Approximate values from a learned model for possibly hypothetical materials (not first-principles results).

KTaO$_3$/NaSb$_{0.25}$Nb$_{0.75}$O$_3$ heterostructure, (001) orientation, at the in-plane lattice constant of NaNb$_{0.75}$Sb$_{0.25}$O$_3$; an ML model of a dielectric-dependent hybrid + SOC (remark: this method failed a lab check); valence band offset ΔE$_v$ (positive if lower in the second layer) 0.11 eV
β-Ga$_{0.75}$Al$_{1.25}$O$_3$/β-Al$_{0.25}$In$_{0.25}$Ga$_{1.5}$O$_3$ heterostructure, (001) orientation, at the in-plane lattice constant of β-Al$_2$O$_3$; an ML model of a dielectric-dependent hybrid + SOC (remark: this method failed a lab check); valence band offset ΔE$_v$ (positive if lower in the second layer) -0.30 eV
Ca$_{0.5}$Ba$_{0.5}$TiO$_3$/Pb$_{0.5}$Sr$_{0.5}$HfO$_3$ heterostructure, (001) orientation, at the in-plane lattice constant of Ba$_{0.5}$Pb$_{0.5}$TiO$_3$; an ML model of a dielectric-dependent hybrid + SOC (remark: this method failed a lab check); valence band offset ΔE$_v$ (positive if lower in the second layer) -0.65 eV
LaY$_{0.75}$Al$_{0.25}$O$_3$/PbZrO$_3$ heterostructure, (001) orientation, at the in-plane lattice constant of SrTiO$_3$; an ML model of a dielectric-dependent hybrid + SOC (remark: this method failed a lab check); valence band offset ΔE$_v$ (positive if lower in the second layer) -0.77 eV
β-Al1.25Ga0.75O3/β-Al1.5In0.25Ga0.25O3 on β-Ga2O3(001); an ML model of a dielectric-dependent hybrid + SOC (remark: this method failed a lab check); valence band offset ΔE$_v$ (positive if lower in the second layer) 0.09 eV
SrTi$_{0.75}$Hf$_{0.25}$O$_3$/KNbO$_3$ heterostructure, (001) orientation, at the in-plane lattice constant of SrTiO$_3$; an ML model of a dielectric-dependent hybrid + SOC (remark: this method failed a lab check); valence band offset ΔE$_v$ (positive if lower in the second layer) 0.02 eV
PbSnO$_3$/Ca$_{0.5}$Sr$_{0.5}$ZrO$_3$ heterostructure, (001) orientation, at the in-plane lattice constant of PbSnO$_3$; an ML model of a dielectric-dependent hybrid + SOC (remark: this method failed a lab check); valence band offset ΔE$_v$ (positive if lower in the second layer) 1.06 eV
PbTi$_{0.5}$Sn$_{0.5}$O$_3$/PbTiO$_3$ heterostructure, (001) orientation, at the in-plane lattice constant of PbSnO$_3$; an ML model of a dielectric-dependent hybrid + SOC (remark: this method failed a lab check); valence band offset ΔE$_v$ (positive if lower in the second layer) -0.29 eV